Task: estimate the ML-r2SCAN meta-GGA result for monoclinic Y3Ag2Sn4 (C2/m, #12).
Answer: r.m.s. Fermi speed 4.94 ×10⁵ m/s

Task: estimate the ML-r²SCAN+rVV10 result for rhombohedral AuAs2Ni (R-3m, #166).
Answer: r.m.s. Fermi speed 7.69 ×10⁵ m/s